Surrogate-model predictions

Within surrogate r²SCAN+rVV10, ZnIn2Se4(100) grown on BaMoO4(001) is found to have an ideal work of separation of 0.22 J m-2.
Within surrogate r²SCAN+rVV10, Ru(0001) deposited on Al2O3(100) (β-gallia structure) (remark: this method failed a lab check: a work of adhesion's change between two substrates) is found to have an ideal work of separation of 0.8 J m-2.
Within surrogate r²SCAN+rVV10, LaSF(001) grown on BaSnO3(110) is found to have an ideal work of separation of 1.07 J m-2.
Na2Se(111) grown on orthorhombic BaTiO3(010) was studied in surrogate r²SCAN+rVV10, where its ideal work of separation equals 0.43 J m-2.
Cu(110) grown on GeSb2Te4(0001) was studied in surrogate r²SCAN+rVV10 (remark: this method failed a lab check: work of separation), where its ideal work of separation equals 1.32 J m-2.
Within surrogate r²SCAN+rVV10, Rb2P3(001) grown on Sr4P2O(101) is found to have an ideal work of separation of 0.52 J m-2.
Pm-3m Cu3Au(100) on I4/mmm In(110) was studied in surrogate r²SCAN+rVV10, where its ideal work of separation equals 2.25 J m-2.
Ir2Si(100) grown on hexagonal ZnS(10-10) was studied in surrogate r²SCAN+rVV10 (remark: this method failed a lab check: work of separation), where its ideal work of separation equals 1.75 J m-2.
Within surrogate r²SCAN+rVV10, AuSn(10-10) grown on LaGa2(0001) is found to have an ideal work of separation of 2.34 J m-2.
F-43m GaSb(110) on P21/m HfS3(001) was studied in surrogate r²SCAN+rVV10, where its ideal work of separation equals 0.22 J m-2.
Cu(001) deposited on Al2SiO5(101) (andalusite type) was studied in surrogate r²SCAN+rVV10 (remark: this method failed a lab check: a work of adhesion's change between two substrates), where its ideal work of separation equals 0.85 J m-2.
Cmcm Hf3AlN(001) on Cmcm CaSO4(001) was studied in surrogate r²SCAN+rVV10 (remark: this method failed a lab check: work of separation), where its ideal work of separation equals 0.78 J m-2.
Within surrogate r²SCAN+rVV10, Pnma Nb2C(201) on P6/mmm TaB2(10-12) is found to have an ideal work of separation of 4.17 J m-2.
Within surrogate r²SCAN+rVV10, C2/c Cu6Sn5(110) on R-3m CaCN2(11-20) (remark: this method failed a lab check: work of separation) is found to have an ideal work of separation of 0.79 J m-2.
Within surrogate r²SCAN+rVV10, Cmc21 Cs2S3(110) on Pmn21 Ag3AsS4(010) is found to have an ideal work of separation of 0.37 J m-2.
TiTe2(0001) grown on Cu(110) was studied in surrogate r²SCAN+rVV10, where its ideal work of separation equals 1.3 J m-2.
Zn(0001) deposited on PdSi(111) (MnP type) was studied in surrogate r²SCAN+rVV10 (remark: this method has passed no lab check, and failed one on pairs that react), where its ideal work of separation equals 1.64 J m-2.
Within surrogate r²SCAN+rVV10, Tm2O3(110) grown on cubic HfO2(110) is found to have an ideal work of separation of 3.12 J m-2.
Within surrogate r²SCAN+rVV10, NiAl(110) on LiYF4(101) (scheelite structure) (remark: this method failed a lab check: a work of adhesion's change between two substrates) is found to have an ideal work of separation of 0.47 J m-2.
Ta2O5(100) grown on ScPO4(110) was studied in surrogate r²SCAN+rVV10, where its ideal work of separation equals 1.07 J m-2.
Cu2GeS3(010) grown on SrMoO4(112) was studied in surrogate r²SCAN+rVV10, where its ideal work of separation equals 0.49 J m-2.
Within surrogate r²SCAN+rVV10, CuAu(101) grown on Sc2C(10-10) is found to have an ideal work of separation of 2.57 J m-2.
Within surrogate r²SCAN+rVV10, Pd7Se4(010) grown on Ru(10-10) is found to have an ideal work of separation of 3.29 J m-2.
I4/mmm Pt2Si(100) on P4/mmm MnPt(110) was studied in surrogate r²SCAN+rVV10, where its ideal work of separation equals 3.36 J m-2.